Learned estimates of DFT results (not calculations):

ML-DFT (r2SCAN) gives Sc3Au2As3 in P63/mcm a wavelength of the dip in R(λ) of 568 nm. ML-DFT (r2SCAN) gives Ta32C3 (tantalum carbide) in P2/m a highest plasma frequency ωp in any direction of 5.31 eV.